Estimates, from a fitted model

# ML-estimated enthalpy of formation [eV/atom]; ML-estimated melting temperature T_m [K]; ML-estimated modulus of rigidity [GPa]; ML-estimated characteristic Debye temperature [kelvin]
Rb2NaCeCl6, -2.44 982 9.8 190
InSI, -0.67 939 10.7 150
tin tetrachloride, -1.07 290 4.60 130
AlW3, -0.09 2647 154 430
Rb5Sb4, -0.50 857 7.2 130
AlCl5, -1.28 249 4.09 160
TiGe, -0.68 1821 77 470
Ba3H10I4O12, -1.32 723 12.5 210
Cs3Cd4Br11, -1.45 768 7.0 120
Ca2YCo3O7, -2.40 1749 66 440
Sr3Ru2W3F24, -2.91 778 16.4 240
B2Te3, 0.06 883 15.1 190
W6Ga7, -0.04 1643 92 330
BiClSe (Pnma), -0.66 799 12.5 150
Eu2Ti3Se8, -1.55 1369 24.2 220
LaSe3, -1.48 1384 26.0 220
Sn4P2.5175Cd0.1325, -0.14 794 29.9 250
PtAu (P4/mmm, tetragonal), 0.03 1582 51 210
Mn2Te4O11, -1.41 1063 27.5 280
Lu2Nb, -0.02 1734 31.3 200
DyAl3, -0.45 1617 55 400
Ca3Al2Cr6O15, -2.82 2256 103 650
DyYO3, -3.91 2511 74 440
Ir4Ni, 0.03 2119 170 380
Cu3Sn4, -0.06 707 32.4 260
NbAl1.76Cu0.24 (P63/mmc, hexagonal), -0.42 1734 93 490
P1.67Pt0.4Zr0.6 (P6/mmm, hexagonal), -0.95 1632 72 400
WSeF4, -2.14 490 8.5 160
CsHgBrO, -1.18 745 6.4 100
Al3Ni, -0.41 1269 66 530
Ag3Bi (Fm-3m, cubic), 0.03 826 18.9 160
O7SbPr3, -3.17 2213 74 430